the NiAl (110)/1L h-BN junction was studied in ML-r²SCAN+rVV10, where its unrelaxed separation energy per unit area equals 0.3 J/m².
the Ta (110)/1L BiOBr junction was studied in ML-r²SCAN+rVV10, where its unrelaxed separation energy per unit area equals 0.6 J/m².
monolayer PbI2 on ZrSiS was studied in ML-r²SCAN+rVV10, where its unrelaxed separation energy per unit area equals 0.2 J/m².
Within ML-r²SCAN+rVV10, the ZrN (100)/1L Bi₂Se₃ junction is found to have an unrelaxed separation energy per unit area of 1.7 J/m².
the Zr (0001)/1L arsenene junction was studied in ML-r²SCAN+rVV10, where its unrelaxed separation energy per unit area equals 4.1 J/m².
Within ML-r²SCAN+rVV10, the Pd (100)/1L PtSe₂ junction is found to have an unrelaxed separation energy per unit area of 1.8 J/m².
Within ML-r²SCAN+rVV10, monolayer ZrS2 on Au(110) is found to have an unrelaxed separation energy per unit area of 0.8 J/m².
the Nb (100)/1L GaTe junction was studied in ML-r²SCAN+rVV10, where its unrelaxed separation energy per unit area equals 4.2 J/m².
the Cr (110)/1L PbI₂ junction was studied in ML-r²SCAN+rVV10, where its unrelaxed separation energy per unit area equals 2.3 J/m².
Within ML-r²SCAN+rVV10, the Au (110)/1L antimonene junction is found to have an unrelaxed separation energy per unit area of 1.1 J/m².
the Ir (110)/1L ZrSe₂ junction was studied in ML-r²SCAN+rVV10, where its unrelaxed separation energy per unit area equals 1.9 J/m².
Within ML-r²SCAN+rVV10, the Pb (100)/1L BiOBr junction is found to have an unrelaxed separation energy per unit area of 0.3 J/m².
Within ML-r²SCAN+rVV10, the Cu (100)/1L HfSe₂ junction is found to have an unrelaxed separation energy per unit area of 0.9 J/m².
the PtTe/1L GaSe junction was studied in ML-r²SCAN+rVV10, where its unrelaxed separation energy per unit area equals 0.3 J/m².
monolayer antimonene on ZrSiS was studied in ML-r²SCAN+rVV10, where its unrelaxed separation energy per unit area equals 0.3 J/m².
Within ML-r²SCAN+rVV10, monolayer Bi2Se3 on Nb(110) is found to have an unrelaxed separation energy per unit area of 5.3 J/m².
Within ML-r²SCAN+rVV10, the NiAl (110)/1L GeS junction is found to have an unrelaxed separation energy per unit area of 1.3 J/m².
Within ML-r²SCAN+rVV10, monolayer HfSe2 on Al(111) is found to have an unrelaxed separation energy per unit area of 0.5 J/m².
the ZrTe₂/1L GaTe junction was studied in ML-r²SCAN+rVV10, where its unrelaxed separation energy per unit area equals 0.2 J/m².
Within ML-r²SCAN+rVV10, the Fe (110)/1L α-In₂Se₃ (tetrahedral In down) junction is found to have an unrelaxed separation energy per unit area of 3.8 J/m².
the ZrTe₂/1L TiS₃ junction was studied in ML-r²SCAN+rVV10, where its unrelaxed separation energy per unit area equals 0.3 J/m².
Within ML-r²SCAN+rVV10, the WSi₂ (110)/1L PtS₂ junction is found to have an unrelaxed separation energy per unit area of 1.4 J/m².
monolayer SnSe on Re(0001) was studied in ML-r²SCAN+rVV10, where its unrelaxed separation energy per unit area equals 2.7 J/m².
Within ML-r²SCAN+rVV10, the graphite/1L WS₂ junction is found to have an unrelaxed separation energy per unit area of 0.3 J/m².
the As (0001)/1L MoS₂ junction was studied in ML-r²SCAN+rVV10, where its unrelaxed separation energy per unit area equals 0.3 J/m².
Within ML-r²SCAN+rVV10, the TaN (100)/1L ZrS₂ junction is found to have an unrelaxed separation energy per unit area of 2.1 J/m².
Within ML-r²SCAN+rVV10, the NbC (100)/1L MoS₂ junction is found to have an unrelaxed separation energy per unit area of 0.7 J/m².
Within ML-r²SCAN+rVV10, the Ru (112̄0)/1L antimonene junction is found to have an unrelaxed separation energy per unit area of 4.7 J/m².
the NbN (100)/1L ZrS₂ junction was studied in ML-r²SCAN+rVV10, where its unrelaxed separation energy per unit area equals 1.7 J/m².
monolayer PtTe2 on Nb(110) was studied in ML-r²SCAN+rVV10, where its unrelaxed separation energy per unit area equals 2.0 J/m².
Within ML-r²SCAN+rVV10, the PdTe₂/1L MoTe₂ junction is found to have an unrelaxed separation energy per unit area of 0.3 J/m².